| formula | space group | system | functional | result |
|---|---|---|---|---|
| Ta₇Zr₉P₁₂N₁₂ | Pmm2 | - | ML-PBEsol | magnetic moment 0.00 μ_B/atom |
| TiMn₂Sr₃O₉ | P3̄m1 | absolute temperature 300 K | ML-r2SCAN+U | heat-carrier mean free path (median) 11 nm |
| Fe2InB | P-6m2 | - | ML-r²SCAN | E_coh per atom 4.4 eV per atom |
| Te₂ZnSbAs | Cmc2₁ | - | ML-r2SCAN+rVV10 and r2SCAN | absolute value of the hydrostatic piezoelectric modulus dh 3.3 pC/N |